# Predictions of a model fitted to DFT for materials that may not exist (not simulated directly)

Compound  Space group  System  Functional  ΔH_sol (elemental solute reference) [eV]
W  Im-3m  dilute Cr solute  ML-r²SCAN  0.36
fcc Hf  -  Mg at infinite dilution  ML-r²SCAN  0.30
Sn  I-43m  dilute Sb solute  ML-r²SCAN  0.10
Zn  Fm3̄m  Mo at infinite dilution  ML-r²SCAN  1.16
P  P6₃/mmc  As at infinite dilution  ML-r2SCAN+rVV10  0.36
Ru  Im-3m  dilute Si solute  ML-r²SCAN  -0.87
Ir  Fm3̄m  Ga at infinite dilution  ML-r²SCAN  -0.46
Al  -  Cu at infinite dilution  ML-r²SCAN  -0.09